Estimated by a model fitted to DFT

* HfC (100) covered by NiTe2 (0001): surrogate r2SCAN+rVV10 work of separation 0.96 J m⁻²
* NaI (110) covered by Ru (10-10): surrogate r2SCAN+rVV10 (remark: this method failed a lab check: work of separation) work of separation 0.99 J m⁻²
* Mo (100) covered by NbAs (001): surrogate r2SCAN+rVV10 work of separation 4.51 J m⁻²
* V3B2 (110) covered by Pd (100): surrogate r2SCAN+rVV10 work of separation 5.23 J m⁻²
* Al (100) covered by PtCoO2 (01-12): surrogate r2SCAN+rVV10 work of separation 2.97 J m⁻²
* P42/mnm RuO2(100) on R-3m CuRhO2(01-12): surrogate r2SCAN+rVV10 (remark: this method failed a lab check: work of separation) work of separation 1.98 J m⁻²
* Na3As (10-10) covered by YCo5 (0001): surrogate r2SCAN+rVV10 (remark: this method failed a lab check: work of separation) work of separation 1.86 J m⁻²
* Nb (100) covered by Cr5B3 (001): surrogate r2SCAN+rVV10 work of separation 4.88 J m⁻²
* Cu2ZnSnS4 (100) covered by Cu2ZnGeSe4 (001): surrogate r2SCAN+rVV10 work of separation 0.68 J m⁻²
* I-4 Zr3Te(100) on P-6m2 LiPd(10-10): surrogate r2SCAN+rVV10 work of separation 3.18 J m⁻²
* LiTa3O8 (110) covered by Zr3GeO8 (001): surrogate r2SCAN+rVV10 work of separation 1.02 J m⁻²
* YbIn (111) covered by PrMg2 (111): surrogate r2SCAN+rVV10 work of separation 1.99 J m⁻²
* I4/m Hf5Te4(110) on P6/mmm TaB2(0001): surrogate r2SCAN+rVV10 work of separation 2.19 J m⁻²
* Fm-3m Co2FeAl(110) on Pnma PrScO3(100): surrogate r2SCAN+rVV10 (remark: this method failed a lab check: work of separation) work of separation 1.76 J m⁻²
* monoclinic BiVO4 (010) covered by Li (110): surrogate r2SCAN+rVV10 (remark: this method failed a lab check: work of separation) work of separation 2.07 J m⁻²
* KTbS2 (10-11) covered by tetragonal YSi2 (001): surrogate r2SCAN+rVV10 (remark: this method failed a lab check: work of separation) work of separation 0.57 J m⁻²